| Formula | Symmetry | Functional | Remark | FM stabilisation energy against the most favourable competing order [meV per magnetic atom] |
|---|---|---|---|---|
| Sr3Mg4MnF18 | R-3 | ML-r2SCAN | - | 1 |
| Co$_{8}$Ge$_{7}$BRh$_{16}$ | P$\bar{3}$m1 | ML-r2SCAN | - | 11 |
| Al$_{6}$Ru$_{5}$Co | Immm | ML-r2SCAN | - | -5 |
| LaNpIr10Ru12 | P-3m1 | ML-r2SCAN | - | -3 |
| Fe$_{6}$CaO$_{16}$ | C2/c | ML-r²SCAN+U | - | -121 |
| ZnNi3Fe8O16 | P1 | ML-r2SCAN | - | -213 |
| Fe$_{2}$ErSi | P6$_{3}$/mmc | ML-r2SCAN | 4f moments left out | 1 |
| Sn$_{3}$Co | Amm2 | ML-r2SCAN | - | -11 |